Values estimated by a neural network for materials that may not exist (not first-principles results):

Tl2CuVS4 (Fddd); ML-r²SCAN+rVV10; hole eff. mass 1.21 m_0
Mg2As2O7 (Imma); ML-r2SCAN; hole eff. mass 2.27 m_0
Cs2NaInCl6 (P2_1/c); ML-r²SCAN+rVV10; hole eff. mass 6.7 m_0
C2HAgN4O2 (P2_1/c); ML-r²SCAN+rVV10; hole eff. mass 6.3 m_0
Ba3BiN (I-42m); ML-r²SCAN+rVV10; hole eff. mass 0.38 m_0
BaLu2O4 (Cmcm); ML-r2SCAN; hole eff. mass 2.76 m_0
Sr2Zr2Si3O12 (P2_13); ML-r2SCAN; hole eff. mass 15.1 m_0
CsVO2(AsO3)2 (I4/mmm); ML-r2SCAN; hole eff. mass 4.6 m_0
Li2Ge(BO3)2 (P-3); ML-r²SCAN+rVV10; hole eff. mass 5.0 m_0
Ca3Si2P4 (P2_1/c); ML-HSE06 with spin-orbit coupling where it matters, averaged at 300 K, over all directions; avg. mh* at the HSE06 level 0.73 m_0
BaZnS2 (Cccm); ML-r²SCAN, averaged at 300 K, over all directions; avg. mh* 0.90 m_0
SrGaF5 (C2/c); ML-r2SCAN; hole eff. mass 10.1 m_0
KMnNpO6 (P312); ML-r²SCAN+rVV10; hole eff. mass 11.7 m_0
BaCuAs2O7 (P21/c); ML-r2SCAN; hole eff. mass 20.6 m_0
C8H12BGaIN4O2 (C2/m); ML-r²SCAN+rVV10; hole eff. mass 5.9 m_0
Te2P2O9 (I-4m2); ML-r2SCAN; hole eff. mass 2.08 m_0
Cs2Tc3S6 (C2/c); ML-r2SCAN; hole eff. mass 2.21 m_0
Ca3InGa2Cu3Te9 (P1); ML-r²SCAN+rVV10; hole eff. mass 0.85 m_0
RbCs2TbV2O8 (P-3m1); ML-r2SCAN; hole eff. mass 4.4 m_0
Rb4H2BrF (P2/m); ML-r²SCAN+rVV10; hole eff. mass 8.6 m_0
BaAgBr3 (C2/m); ML-r²SCAN+rVV10; hole eff. mass 2.07 m_0
K2Cr4O13 (P2_1/c); ML-r2SCAN; hole eff. mass 22.3 m_0
RuOsP8 (P-31c); ML-r2SCAN; hole eff. mass 0.46 m_0
CaSrAsBr (R3m); ML-r²SCAN+rVV10; hole eff. mass 2.27 m_0
Fr2LiF3 (C2/m); ML-r2SCAN; hole eff. mass 4.9 m_0
Ba2BiAlO6 (P-3m1); ML-r2SCAN; hole eff. mass 2.37 m_0
Sc3GaO6 (C2/m); ML-r²SCAN, averaged at 300 K, over all directions; avg. mh* 2.08 m_0
Cd3SeTe2 (Cc); ML-r2SCAN; hole eff. mass 0.64 m_0
ordered LiAlSe0.5S1.5 (Amm2); ML-r2SCAN; hole eff. mass 1.29 m_0
CrP4O11 (P2_1/c); ML-r²SCAN+U; hole eff. mass 26.4 m_0
Sr4AcO(PO4)3 (P422); ML-r2SCAN; hole eff. mass 7.7 m_0
NdLuH3F3 (P321); ML-r2SCAN; hole eff. mass 0.88 m_0